Machine-learning estimates, not calculations

With ML-predicted r2SCAN+rVV10, we obtain for Pm-3m LaPb3(111)/P6/mmm YSi2(11-20) a W_sep of 1.27 J m⁻².

Calculations on P-3m1 SrMg2Bi2(10-11)/Pbca ZnAs(010) with ML-predicted r2SCAN+rVV10 yield a W_sep of 0.88 J m⁻².

With ML-predicted r2SCAN+rVV10, we obtain for Pnma Pt2Ge3(100)/P6/mmm MgB2(0001) a W_sep of 2.94 J m⁻².

Calculations on Fm-3m Fe3Si(100) on I4/mmm Pt2Si(100) with ML-predicted r2SCAN+rVV10 yield a W_sep of 3.9 J m⁻².

Calculations on Fm-3m Co2MnGe(100)/P4/mmm TiAl(110) with ML-predicted r2SCAN+rVV10 yield a W_sep of 5.33 J m⁻².

Calculations on I4/mmm K2HgO2(001)/P63mc GaN(10-10) with ML-predicted r2SCAN+rVV10 yield a W_sep of 0.44 J m⁻².

With ML-predicted r2SCAN+rVV10, we obtain for Pmmn Ag3Sn(100)/R-3 CaPdF6(01-12) (remark: this method failed a lab check: work of separation) a W_sep of 1.04 J m⁻².

Calculations on Cmcm YSi(111)/Imma Ca3GeO(121) with ML-predicted r2SCAN+rVV10 (remark: this method failed a lab check: work of separation) yield a W_sep of 1.15 J m⁻².

With ML-predicted r2SCAN+rVV10, we obtain for Fm-3m ZrB12(100)/R-3m NaRhO2(0001) (remark: this method failed a lab check: work of separation) a W_sep of 1.13 J m⁻².

With ML-predicted r2SCAN+rVV10, we obtain for Fm-3m Co2FeSi(111)/Pm-3m LiTl(110) a W_sep of 2.43 J m⁻².

Calculations on I4/mmm Sr3Ti2O7(001)/I-4 ZnAl2Se4(100) with ML-predicted r2SCAN+rVV10 yield a W_sep of 0.3 J m⁻².

With ML-predicted r2SCAN+rVV10, we obtain for P63/mmc Cd(10-10)/P4mm BaTiO3(110) (remark: this method failed a lab check: work of separation) a W_sep of 0.75 J m⁻².

With ML-predicted r2SCAN+rVV10, we obtain for Pm-3m Ti3AlN(100)/P-62m TaN(11-20) a W_sep of 4.2 J m⁻².

With ML-predicted r2SCAN+rVV10, we obtain for Pm-3m TiIr3(100) on Cmcm MgTi2O5(001) (remark: this method failed a lab check: work of separation) a W_sep of 2.06 J m⁻².

Calculations on I4/mcm Ir3Si(110)/C2/m As2Te3(001) with ML-predicted r2SCAN+rVV10 (remark: this method failed a lab check: work of separation) yield a W_sep of 3.13 J m⁻².

With ML-predicted r2SCAN+rVV10, we obtain for I4/mmm NbGa3(001) on I4/mcm Ta2B(101) a W_sep of 3.97 J m⁻².

Calculations on Fm-3m ScSe(100)/Pm-3m SrTiO3(100) with ML-predicted r2SCAN+rVV10 (remark: this method failed a lab check: work of separation) yield a W_sep of 1.99 J m⁻².

Calculations on Pnnm PtGe2(010)/Pnma SnS(100) with ML-predicted r2SCAN+rVV10 (remark: this method failed a lab check: work of separation) yield a W_sep of 0.64 J m⁻².

Calculations on Fm-3m Ac(111)/Pnma NiGe(101) with ML-predicted r2SCAN+rVV10 yield a W_sep of 2.8 J m⁻².

Calculations on Cmcm ZrSi(010)/Fm-3m Ir(100) with ML-predicted r2SCAN+rVV10 yield a W_sep of 6.7 J m⁻².

Calculations on RuAl(110) on top of delafossite-type PtCoO2(11−20) with ML-predicted r2SCAN+rVV10 (remark: this method has passed no lab check, and failed one on pairs that react) yield a W_sep of 3.01 J m⁻².

Calculations on Pm-3m ThRh3(110)/Fm-3m Pt(111) with ML-predicted r2SCAN+rVV10 yield a W_sep of 4.18 J m⁻².

Calculations on P4/mmm TaRu(101)/P-421c Pd4Se(110) with ML-predicted r2SCAN+rVV10 yield a W_sep of 4.68 J m⁻².

With ML-predicted r2SCAN+rVV10, we obtain for Pmmn Ag3Sn(021) on Pnma PtGe(011) a W_sep of 1.58 J m⁻².

Calculations on P-6m2 MoC(11-20)/P4/nbm BaAl2Te4(100) with ML-predicted r2SCAN+rVV10 (remark: this method failed a lab check: work of separation) yield a W_sep of 1.18 J m⁻².

Calculations on I41/amd Sn(110)/Pm-3m FeNi3(111) with ML-predicted r2SCAN+rVV10 yield a W_sep of 2.65 J m⁻².

Calculations on I41/amd HfSiO4(100)/I-42d ZnSnAs2(101) with ML-predicted r2SCAN+rVV10 yield a W_sep of 0.53 J m⁻².

With ML-predicted r2SCAN+rVV10, we obtain for Pm-3m YbIn(110)/Pca21 ZrO2(110) (remark: this method failed a lab check: work of separation) a W_sep of 2.48 J m⁻².

With ML-predicted r2SCAN+rVV10, we obtain for Cmcm HfGe2(001) on I4/mmm WSi2(001) a W_sep of 2.55 J m⁻².

Calculations on Fm-3m Pd(110)/P21/c SrNb2O6(010) with ML-predicted r2SCAN+rVV10 (remark: this method failed a lab check: work of separation) yield a W_sep of 1.25 J m⁻².

Calculations on P4/nmm PrOBr(001)/F-43m GaP(110) with ML-predicted r2SCAN+rVV10 yield a W_sep of 0.2 J m⁻².

With ML-predicted r2SCAN+rVV10, we obtain for Pnma NiGe(001)/I4/mcm KInTe2(100) (remark: this method failed a lab check: work of separation) a W_sep of 0.65 J m⁻².